Hf8Ru2Au [Imm2] | ML-r2SCAN | absorptive part of the interband relative permittivity at 5 eV 10.0
Rb4MgPu3O12 [P1] | ML-r2SCAN+U | magnetic polarization J 0.169 T